A fitted model's guesses for materials that may not exist (not first-principles results):

crystal, method, remark, result
Sr0.5Pb0.5TiO3/LaAl0.75Lu0.25O3 grown on CaTiO3(001), an ML model of a dielectric-dependent hybrid + spin-orbit coupling, this method failed a lab check, conduction band offset of LaAl0.75Lu0.25O3 with respect to Sr0.5Pb0.5TiO3 2.59 eV
BaTiO3/La0.5Bi0.5In0.5Lu0.5O3 grown on AgNbO3(001), an ML model of a dielectric-dependent hybrid + spin-orbit coupling, this method failed a lab check, conduction band offset of La0.5Bi0.5In0.5Lu0.5O3 with respect to BaTiO3 1.65 eV
BaTi0.5Ge0.5O3/AgTaO3 grown on Ba0.5Ca0.5SnO3(001), an ML model of a dielectric-dependent hybrid + spin-orbit coupling, this method failed a lab check, conduction band offset of AgTaO3 with respect to BaTi0.5Ge0.5O3 -0.40 eV
β-Al0.75In0.25GaO3/β-AlGaO3 grown on β-Al0.75In0.5Ga0.75O3(−201), an ML model of a dielectric-dependent hybrid + spin-orbit coupling, this method failed a lab check, conduction band offset of β-AlGaO3 with respect to β-Al0.75In0.25GaO3 0.23 eV
BaSn0.25Ti0.75O3/YLuO3 grown on PbSnO3(001), an ML model of a dielectric-dependent hybrid + spin-orbit coupling, this method failed a lab check, conduction band offset of YLuO3 with respect to BaSn0.25Ti0.75O3 3.31 eV
Ca0.5Pb0.5GeO3/BaTiO3 on SrTiO3(001), an ML model of a dielectric-dependent hybrid + spin-orbit coupling, this method failed a lab check, conduction band offset of BaTiO3 with respect to Ca0.5Pb0.5GeO3 0.96 eV
LaAl0.5Sc0.5O3/SrZr0.25Sn0.75O3 on PrScO3(001), an ML model of a dielectric-dependent hybrid + spin-orbit coupling, this method failed a lab check, conduction band offset of SrZr0.25Sn0.75O3 with respect to LaAl0.5Sc0.5O3 -1.40 eV
β-AlIn0.25Ga0.75O3/β-Al0.5In0.25Ga1.25O3 grown on β-Al0.25Ga1.75O3(−201), an ML model of a dielectric-dependent hybrid + spin-orbit coupling, this method failed a lab check, conduction band offset of β-Al0.5In0.25Ga1.25O3 with respect to β-AlIn0.25Ga0.75O3 -0.36 eV
β-Al1.25In0.25Ga0.5O3/β-Al0.25Ga1.75O3 on β-Al0.25Ga1.75O3(001), an ML model of a dielectric-dependent hybrid + spin-orbit coupling, this method failed a lab check, conduction band offset of β-Al0.25Ga1.75O3 with respect to β-Al1.25In0.25Ga0.5O3 -0.46 eV
KNbO3/PbSn0.5Ti0.5O3 grown on SrTiO3(001), an ML model of a dielectric-dependent hybrid + spin-orbit coupling, this method failed a lab check, conduction band offset of PbSn0.5Ti0.5O3 with respect to KNbO3 1.06 eV
β-(Al0.75Ga0.25)2O3/β-Al0.25In0.25Ga1.5O3 grown on β-Al0.5Ga1.5O3(001), an ML model of a dielectric-dependent hybrid + spin-orbit coupling, this method failed a lab check, conduction band offset of β-Al0.25In0.25Ga1.5O3 with respect to β-Al1.5Ga0.5O3 -1.34 eV
CaSnO3/LaScO3 on NdScO3(001), an ML model of a dielectric-dependent hybrid + spin-orbit coupling, this method failed a lab check, conduction band offset of LaScO3 with respect to CaSnO3 2.29 eV
β-Al0.25In0.25Ga1.5O3/β-(Al0.75Ga0.25)2O3 grown on β-Al0.75In0.25GaO3(010), an ML model of a dielectric-dependent hybrid + spin-orbit coupling, this method failed a lab check, conduction band offset of β-Al1.5Ga0.5O3 with respect to β-Al0.25In0.25Ga1.5O3 1.48 eV
β-Al0.5In0.5GaO3/β-Al0.5In0.25Ga1.25O3 grown on β-Al0.75Ga1.25O3(010), an ML model of a dielectric-dependent hybrid + spin-orbit coupling, this method failed a lab check, conduction band offset of β-Al0.5In0.25Ga1.25O3 with respect to β-Al0.5In0.5GaO3 0.39 eV
β-Al1.5In0.5O3/β-AlIn0.5Ga0.5O3 on β-Al0.25In0.25Ga1.5O3(−201), an ML model of a dielectric-dependent hybrid + spin-orbit coupling, this method failed a lab check, conduction band offset of β-AlIn0.5Ga0.5O3 with respect to β-Al1.5In0.5O3 -0.68 eV
β-(In0.125Ga0.875)2O3/β-AlScO3 grown on β-Al1.25In0.25Ga0.5O3(001), an ML model of a dielectric-dependent hybrid + spin-orbit coupling, this method failed a lab check, conduction band offset of β-AlScO3 with respect to β-In0.25Ga1.75O3 1.93 eV
Ba0.5Pb0.5TiO3/KTaO3 grown on BaSn0.5Ge0.5O3(001), an ML model of a dielectric-dependent hybrid + spin-orbit coupling, this method failed a lab check, conduction band offset of KTaO3 with respect to Ba0.5Pb0.5TiO3 0.27 eV
KTaO3/La0.5Y0.5Sc0.5Lu0.5O3 grown on CaZr0.25Hf0.75O3(001), an ML model of a dielectric-dependent hybrid + spin-orbit coupling, this method failed a lab check, conduction band offset of La0.5Y0.5Sc0.5Lu0.5O3 with respect to KTaO3 3.06 eV
Ca0.5Pb0.5SnO3/LaAl0.5Ga0.5O3 grown on SrTiTe3(001), an ML model of a dielectric-dependent hybrid + spin-orbit coupling, this method failed a lab check, conduction band offset of LaAl0.5Ga0.5O3 with respect to Ca0.5Pb0.5SnO3 1.37 eV
SrGeO3/AgTaO3 on NaSbO3(001), an ML model of a dielectric-dependent hybrid + spin-orbit coupling, this method failed a lab check, conduction band offset of AgTaO3 with respect to SrGeO3 1.32 eV
β-(Al0.75In0.25)2O3/β-(In0.125Ga0.875)2O3 grown on β-AlGaO3(010), an ML model of a dielectric-dependent hybrid + spin-orbit coupling, this method failed a lab check, conduction band offset of β-In0.25Ga1.75O3 with respect to β-Al1.5In0.5O3 -1.06 eV
β-(In0.25Ga0.75)2O3/β-(Al0.125Ga0.875)2O3 grown on β-Al0.25In0.25Ga1.5O3(001), an ML model of a dielectric-dependent hybrid + spin-orbit coupling, this method failed a lab check, conduction band offset of β-Al0.25Ga1.75O3 with respect to β-In0.5Ga1.5O3 0.44 eV
PbHfO3/Ba0.5Sr0.5HfO3 grown on LaInO3(001), an ML model of a dielectric-dependent hybrid + spin-orbit coupling, this method failed a lab check, conduction band offset of Ba0.5Sr0.5HfO3 with respect to PbHfO3 1.45 eV
β-(Al0.125Ga0.875)2O3/β-Ga2O3 grown on β-AlIn0.5Ga0.5O3(001), an ML model of a dielectric-dependent hybrid + spin-orbit coupling, this method failed a lab check, conduction band offset of β-Ga2O3 with respect to β-Al0.25Ga1.75O3 -0.18 eV